Estimates, from a fitted model

compound | ML-estimated lattice constant c [Å]
B₁₀NaO₂₄Ta₂ (P3₂, trigonal) = 10.05
BaSrCr₂CoCu₂O₂ (I4/mmm, tetragonal) = 12.63
CsLaTiO4 (P-421m) = 10.02
Mn2Te8Se4 (R-3) = 13.72
Ca₃TiMn₂Si₂As₆O₂₀ (P-3c1, trigonal) = 9.76
Ta₁.₆₆Ti₁.₃₄Al₀.₈₁C₂ (P6₃/mmc, hexagonal) = 20.27
Ti3Al0.87Ga0.13O2 (P63/mmc) = 15.75
Mn(P2Rh3)2 (P-6m2) = 3.578